ML-r2SCAN predicts that Na$_4$Al$_3$Ge$_3$O$_{12}$I [No. 218] has a shear modulus of elasticity of 24.3 GPa.
ML-r²SCAN+rVV10 predicts that CsNi$_2$In$_9$ [No. 191] has a shear modulus of elasticity of 25.5 GPa.
ML-r²SCAN+rVV10 gives CaMg$_2$Zn$_6$Cd$_3$Te$_8$S$_4$ [No. 186] a shear modulus of elasticity of 18.4 GPa.
ML-r2SCAN predicts that Lu$_3$SiN$_3$ [No. 123] has a shear modulus of elasticity of 114 GPa.
ML-r2SCAN gives SrTi$_2$N$_3$ [No. 164] a shear modulus of elasticity of 145 GPa.
ML-r²SCAN+rVV10 gives SrAs$_2$Cl$_2$ [No. 164] a shear modulus of elasticity of 12.5 GPa.
ML-r²SCAN+U gives SmCu3Ni4O12 [P21/m] a shear modulus of elasticity of 91 GPa.
ML-r²SCAN+rVV10 gives Si$_{10}$SnGe$_5$ [No. 121] a shear modulus of elasticity of 57 GPa.
ML-r2SCAN predicts that Dy3NiSi2 [Pnma] has a shear modulus of elasticity of 49.0 GPa.
ML-r2SCAN predicts that Hf$_2$MoPt [No. 225] has a shear modulus of elasticity of 92 GPa.
ML-r2SCAN gives MgCu$_6$Zn$_6$ [No. 71] a shear modulus of elasticity of 45.7 GPa.
ML-r2SCAN gives Rb$_2$CuTaSe$_4$ [No. 70] a shear modulus of elasticity of 8.1 GPa.
ML-r²SCAN+rVV10 predicts that C6H12O14V2Zn [P-1] has a shear modulus of elasticity of 14.6 GPa.
ML-r2SCAN predicts that HfNi$_6$Al$_6$ [No. 71] has a shear modulus of elasticity of 97 GPa.
ML-r2SCAN predicts that Zn$_{15}$Sn$_4$Pt$_3$Au$_{13}$ [No. 164] has a shear modulus of elasticity of 24.0 GPa.
ML-r2SCAN predicts that Sc$_9$Co$_4$Ga$_3$ [No. 123] has a shear modulus of elasticity of 53 GPa.